Estimates, from a fitted model

For each compound: ML-estimated direct gap [eV]; ML-estimated ΔH_f [eV/atom]; ML-estimated bulk modulus K [gigapascals]; ML-estimated energy gap [eV]; ML-estimated point of fusion [kelvins]
Br5 Fe1 H10 N2 Se1 is 2.6 -0.57 16.1 2.3 508
Br1 La1 Se1 is 3.1 -2.3 44.7 2.9 1474
SiS3 is 3.5 -0.63 13.3 3.0 667
MgSiAg2Se4 is 2.5 -0.63 52 2.5 1117
Zn2.55Cu0.45O4 is 1.9 -1.4 153 2.0 1405
Br1 Sb1 Te1 is 1.3 -0.33 22.9 1.4 675
Ag3 Sb1 Te3 is 0.9 -0.12 25.2 1.0 730
La1.36Bi0.64S3 is 1.8 -1.7 62 1.4 1631
CsB0.98Fe0.02F4 is 6.0 -3.2 14.1 5.7 533
Hf1 O4 Sr2 is 5.5 -3.5 129 5.5 2649
Tl3Sb0.7Sn0.3Se4 (I-42m, #121) is 1.3 -0.33 23.0 1.1 707
Sc6Cr2In2O9 is 1.4 -2.9 140 1.0 1998
Na3Y3SiPt6O20 is 2.5 -1.9 159 2.0 1555
As2 O4 Re1 is 2.2 -1.3 30.8 2.0 918
Cu3NbS3.3Se0.7 is 2.8 -0.69 44.7 2.4 1386
In1.99Fe0.01O3 is 3.1 -1.9 186 3.2 2102
PbClI is 3.2 -0.9 24.9 3.1 685
S0.2Se0.8 is 2.1 0.00 14.3 2.0 470